Estimated by a model fitted to DFT

alpha-Al2O3, Fe on Al's site next to Mg on Al's site by ML-estimated HSE06 → neutral binding energy 1.1 eV
wurtzite AlN in P63mc, single As atom replacing Al next to Hf at a site normally held by Al by surrogate HSE06 (remark: shallow levels aren't counted) → +1/-1 charge-state transition energy above the VBM 4.31 eV
bulk 2H-WS2, W vacancy and Cl at an interstitial site side by side by estimated HSE06 → binding energy with the Fermi level at the conduction band's bottom 2.05 eV
zinc-blende ZnSe in F-43m, complex of a Hf_Zn substitution and substitutional K on the Zn sublattice by ML-estimated HSE06 → binding energy evaluated at mid-gap 0.78 eV
ZrO2 in P42/nmc, +3 state of Ti atom at an interstitial site, tetragonal by ML-predicted r2SCAN → migration barrier 2.33 eV
zinc-blende ZnTe, nearest-neighbor pair of a F_i interstitial and a Cd_Zn substitution by surrogate HSE06 → binding energy of the neutral pair 0.06 eV
HfO2 in Pca21, complex of Sr at a site normally held by Hf and the Al_Hf substitutional defect at nearest-neighbour separation by ML-estimated HSE06 (remark: shallow levels aren't counted) → -1/-3 thermodynamic level (from VBM) 1.87 eV
hexagonal La2O3, +1 state of the interstitial As atom by ML-predicted r2SCAN → migration energy 1.03 eV
zinc-blende GaP, nearest-neighbour pair of one Ni atom in place of a host Ga atom and the La_Ga substitutional defect by surrogate HSE06 (remark: shallow levels aren't counted) → transition level above valence band (0/-1) 0.41 eV
bulk 2H-MoS2, Be on Mo's site next to W on Mo's site by surrogate HSE06 → charge-conserving binding energy for Be_Mo(-2) + W_Mo(0) → Be_Mo–W_Mo(-2) -0.1 eV
c-Si, vacancy on the Si site beside a Pd_Si substitution by ML-predicted HSE06 → complex binding energy with E_F at the valence band's top 1.71 eV
gallium antimonide (GaSb), vanadium in an interstitial position neighboring Be in an interstitial position by ML-estimated HSE06 (remark: shallow levels aren't counted) → trap level Et − Ev (+1/0) 0.62 eV
YOF in R-3m, Fe migration by the interstitial mechanism, rhombohedral, charge +3 by surrogate r2SCAN → kinetic barrier to long-range diffusion 2.24 eV
hexagonal GaN, Sc on Ga's site next to interstitial N by surrogate HSE06 → binding energy of the +1 complex 0.21 eV
zinc-blende InP, F_P substitutional defect with an interstitial Ni atom as its nearest neighbour by surrogate HSE06 → association energy for F_P(0) + Ni_i(0) → F_P–Ni_i(0) 0.65 eV
C in Fd-3m, S replacing a C atom paired with a K_i interstitial by surrogate HSE06 → binding energy (positive if they attract) (between neutral defects) 2.55 eV
zinc-blende SiGe, Fe_Ge-N_Ge pair, an ordered alloy by surrogate HSE06 → complex binding energy for total charge 0 0.38 eV
SiC in F-43m, In hopping via vacancies, 3C, on Si's site, paired with a vacancy of Si, charge 0 by estimated HSE06 → migration barrier 6.58 eV
HfZrO4 in Pc, Lu in interstitial configuration with charge +1, ordered ferroelectric by ML-estimated HSE06 → kinetic barrier to long-range diffusion 1.85 eV
alpha-quartz SiO2 in P3221, N_i interstitial next to interstitial Na by ML-estimated HSE06 (remark: shallow levels aren't counted) → thermodynamic charge transition level (0/-2) from the valence band 7.56 eV
HfSiO4, +1 state of mobile interstitial N, zircon-type by ML-estimated r2SCAN → migration barrier 1.89 eV
sinoite (Si2N2O), P on O's site next to Sb on Si's site by estimated HSE06 (remark: shallow levels aren't counted) → 0/-2 thermodynamic level (from VBM) 4.81 eV
rutile SnO2, nearest-neighbour pair of a single Ag atom replacing Sn and the F interstitial by ML-predicted HSE06 → energy lowering upon pairing, Ag_Sn(-1) + F_i(0) → Ag_Sn–F_i(-1) 0.83 eV
Ge in Fd-3m, Fe migration by the interstitial mechanism, diamond-cubic, charge +2 by ML-predicted r2SCAN → migration energy 0.5 eV